Machine-learning estimates for known or invented materials (not calculations)

ML-r2SCAN+rVV10 run on ScTaS4 (space group C2/c) finished: CBM effective mass = 0.9 m0
ML-r2SCAN+U run on CaLaMnRuO6 (space group P-1) finished: CBM effective mass = 1.8 m0
ML-DFT (r2SCAN) run on Pd2As2O7 (space group C2/m) finished: CBM effective mass = 1.2 m0
ML-DFT (r2SCAN) run on Ba8Sr23RuO32 (space group Pmmm) finished: CBM effective mass = 1.1 m0
ML-r2SCAN+rVV10 run on Ba4Y3Al3Ge2S15 (space group P4nc) finished: CBM effective mass = 1.0 m0
ML-r2SCAN+rVV10 run on C16H22O10Pb2 (space group P-1) finished: CBM effective mass = 3 m0
ML-r2SCAN+rVV10 run on In2SnSe4 (space group Pnma) finished: CBM effective mass = 0.4 m0
ML-r2SCAN+rVV10 run on ordered Cs0.25K1.25Rb1.5TlCl5 (space group R-3) finished: CBM effective mass = 2.4 m0
ML-DFT (r2SCAN) run on AgCu5F12 (space group P-1) finished: CBM effective mass = 9 m0
ML-r2SCAN+rVV10 run on Rb4Th3Ag4Au2S11 (space group P-1) finished: CBM effective mass = 0.9 m0
ML-DFT (r2SCAN) run on IrCdTlH6 (space group P312) finished: CBM effective mass = 0.5 m0
ML-r2SCAN+rVV10 run on BaUHfS6 (space group P-31c) finished: CBM effective mass = 18 m0